## F$_5$Mg$_6$ (C2/m)
ML-r²SCAN results
interband ε$_2$ averaged over 800–2500 nm: 16.8